Q: What does ML-r²SCAN+rVV10 give for an ordered Hg$_{0.5}$Cd$_{0.5}$P$_{2}$(11-1) slab (space group Pc)?
A: The ionization potential (IP) is 5.06 eV.

Q: What does ML-r2SCAN meta-GGA give for the (110) surface of Sr2As7I (space group P213)?
A: The ionization potential (IP) is 4.80 eV.

Task: estimate the ML-r2SCAN meta-GGA result for a ferric vanadate(011) slab (space group Cmcm).
Answer: ionization potential (IP) 7.64 eV

Q: What does ML-r2SCAN meta-GGA give for the (110) surface of Na4MoO5 (space group P-1)?
A: The ionization potential (IP) is 4.61 eV.

Task: estimate the ML-r²SCAN+rVV10 result for a NaGeO(OH)$_{3}$(11-20) slab (space group R-3).
Answer: ionization potential (IP) 6.66 eV

Q: What does ML-r2SCAN meta-GGA give for a LiBaBr$_{3}$(121) slab (space group Pnma)?
A: The ionization potential (IP) is 6.89 eV.

Task: estimate the ML-r²SCAN+rVV10 result for the (001) surface of V2SiSe5 (space group P21/m).
Answer: ionization potential (IP) 5.45 eV

Q: What does ML-r²SCAN+rVV10 give for a Mn$_{3}$Cd$_{4}$Te$_{6}$I$_{2}$(11-20) slab (space group P3m1)?
A: The ionization potential (IP) is 5.55 eV.

Q: What does ML-r²SCAN+rVV10 give for an AuGaSe$_{2}$(31-3) slab (space group Cc)?
A: The ionization potential (IP) is 5.81 eV.

Task: estimate the ML-r2SCAN meta-GGA result for the (011) surface of AgAlO3 (space group Pnma).
Answer: ionization potential (IP) 7.06 eV

Q: What does ML-r2SCAN meta-GGA give for a lanthanum gallate(100) slab (space group Pm-3m)?
A: The ionization potential (IP) is 5.15 eV.

Q: What does ML-r2SCAN meta-GGA give for a C$_{4}$H$_{9}$NO(011) slab (space group P2$_{1}$/c)?
A: The ionization potential (IP) is 5.40 eV.

Q: What does ML-r2SCAN meta-GGA give for the (11-2) surface of Ca2SnReO6 (space group P21/c)?
A: The ionization potential (IP) is 4.46 eV.

Task: estimate the ML-r²SCAN+rVV10 result for the (013) surface plane of PrAl22O34 (space group No. 1) (remark: 4f levels left out).
Answer: ionization potential (IP) 3.52 eV

Q: What does ML-r2SCAN meta-GGA give for a Zn$_{2}$Ga$_{4}$Ag$_{2}$Te$_{3}$S$_{6}$(110) slab (space group I-42d)?
A: The ionization potential (IP) is 5.92 eV.

Task: estimate the ML-r2SCAN meta-GGA result for a Cs$_{2}$Sr$_{2}$TiNb$_{2}$O$_{10}$(100) slab (space group Fmm2).
Answer: ionization potential (IP) 2.78 eV